Surrogate-model predictions

Formula & Theory & Remark & Work of separation [J/m²] \\
\hline
Ru5Si3(010) (Pbam) deposited on IrO2(100) (P42/mnm) & ML-predicted r2SCAN+rVV10 & - & 3.5 \\
ErMg(100) (Pm-3m) deposited on Ni3C(11-23) (R-3c) & ML-predicted r2SCAN+rVV10 & - & 4.02 \\
polar orthorhombic hafnia-structured HfO2(100)–Cu3Au(111) interface & ML-predicted r2SCAN+rVV10 & this method failed a lab check: a work of adhesion's change between two substrates & 0.86 \\
Pr2O3(0001) (P-3m1) deposited on CaCl2(010) (Pnnm) & ML-predicted r2SCAN+rVV10 & - & 0.63 \\
I-4 Zr3Te(110) on Pnma LaRhO3(001) & ML-predicted r2SCAN+rVV10 & this method failed a lab check: work of separation & 5.66 \\
B-terminated YB2(0001)–K(110) interface & ML-predicted r2SCAN+rVV10 & this method has passed no lab check, and failed one on pairs that react & 1.93 \\
Fm-3m NaH(100) on P4/mmm K2PdCl4(001) & ML-predicted r2SCAN+rVV10 & - & 0.26 \\
MgF2(100)–Pb(111) interface & ML-predicted r2SCAN+rVV10 & this method failed a lab check: a work of adhesion's change between two substrates & 0.29 \\
RuAl(111) (Pm-3m) deposited on Ba2ZnBi2(011) (Ibam) & ML-predicted r2SCAN+rVV10 & this method failed a lab check: work of separation & 2.36 \\
Ti3B4(001) (Immm) deposited on ScTaO4(010) (P2/c) & ML-predicted r2SCAN+rVV10 & this method failed a lab check: work of separation & 1.72 \\
AgScSe2(0001) (P-3m1) deposited on Ag3PS4(010) (Pmn21) & ML-predicted r2SCAN+rVV10 & - & 0.84 \\
GaSb(110) (F-43m) deposited on AlInAs2(100) (P-4m2) [zincblende (110)] & ML-predicted r2SCAN+rVV10 & - & 1.58 \\
Im-3m W(110) on P-3m1 La2O2S(0001) & ML-predicted r2SCAN+rVV10 & this method failed a lab check: work of separation & 1.5 \\
P63/mmc Tm(10-10) on Pbcn Rh2O3(010) & ML-predicted r2SCAN+rVV10 & this method failed a lab check: work of separation & 5.66 \\
Ag(100) (Fm-3m) deposited on Cu3VS4(100) (P-43m) & ML-predicted r2SCAN+rVV10 & this method failed a lab check: work of separation & 1.13 \\
TaSb2(10-1) (C2/m) deposited on CaAg(111) (Cmcm) & ML-predicted r2SCAN+rVV10 & - & 1.86 \\
Au(110) (Fm-3m) deposited on Rb2Se(111) (Fm-3m) & ML-predicted r2SCAN+rVV10 & this method failed a lab check: work of separation & 0.66 \\
Pm(0001) (P63/mmc) deposited on La(0001) (P63/mmc) & ML-predicted r2SCAN+rVV10 & - & 2.03 \\
TaN(10-10) (P-6m2) deposited on Co2B(110) (I4/mcm) & ML-predicted r2SCAN+rVV10 & - & 3.27 \\
Rb2ZnCl4(010) (Pnma) deposited on ZnS(110) (F-43m) & ML-predicted r2SCAN+rVV10 & - & 0.37 \\
Amm2 KNbO3(010) on P63mc PbI2(0001) [4H polytype] & ML-predicted r2SCAN+rVV10 & - & 0.28 \\
VNi3(001) (I4/mmm) deposited on LaRu2(100) (Fd-3m) & ML-predicted r2SCAN+rVV10 & - & 4.04 \\
CsPbBr3(100) (Pm-3m) deposited on GaAs(100) (F-43m) & ML-predicted r2SCAN+rVV10 & - & 0.64 \\
ZrSi2(001) (Cmcm) deposited on NiSi2(110) (Fm-3m) & ML-predicted r2SCAN+rVV10 & - & 2.13 \\
Ag(001) on BiOCl(001) (matlockite structure) & ML-predicted r2SCAN+rVV10 & this method failed a lab check: a work of adhesion's change between two substrates & 0.51 \\
P2/c ScNbO4(010) on Fm-3m Rb2PtCl6(100) & ML-predicted r2SCAN+rVV10 & - & 0.33 \\
Cmc21 Ag2GeS3(100) on R-3m SrZrN2(10-14) & ML-predicted r2SCAN+rVV10 & - & 0.87 \\
Ba2SnO4(001) (I4/mmm) deposited on CdTe(100) (F-43m) & ML-predicted r2SCAN+rVV10 & - & 0.48 \\
NbIr3(100) (Pm-3m) deposited on LiC(101) (Immm) & ML-predicted r2SCAN+rVV10 & this method failed a lab check: work of separation & 2.29 \\
Fm-3m TaC(100) on Pnma NdBO3(101) & ML-predicted r2SCAN+rVV10 & this method failed a lab check: work of separation & 0.74 \\
KTaO3(110)–Ga(010) interface & ML-predicted r2SCAN+rVV10 & this method failed a lab check: a work of adhesion's change between two substrates & 0.76 \\
B(11-20) (R-3m) deposited on SrCO3(101) (Pnma) & ML-predicted r2SCAN+rVV10 & - & 0.78 \\